* Pd5Cu2Sc (Pbam, orthorhombic): ML-r2SCAN solar absorptance α_s (opaque) 37.7 %
* Ba3Mn2Ga2Fe3Ge4 (Cm, monoclinic): ML-r2SCAN ω_p,min 0.83 eV
* Ag2NiF4 (I4/mmm, tetragonal): ML-r2SCAN shifted to the HSE06 gap absorption threshold for vertical transitions at α = 10 μm⁻¹ 5.45 eV
* Li2Cu5Si4O14 (P-1): ML-HSE06 refractive index n 1.76
* DyIr3Si2 (Imma, orthorhombic): ML-r2SCAN imaginary part of the interband dielectric function at 2 eV 16.1
* ZnCuAuAl (F-43m, cubic): ML-r2SCAN predicted band gap in the presence of spin-orbit coupling 0.00 eV
* RbRa2Al2F11 (I4/mmm, tetragonal): ML-r2SCAN+U shifted to the HSE06 gap maximum theoretical PV efficiency for a 0.5-micrometer-thick absorber (direct absorption only) 0.0 %
* Cu6MnGa (P-6m2, hexagonal): ML-r2SCAN mean imaginary part of the interband dielectric function from 800 to 2500 nm 51.1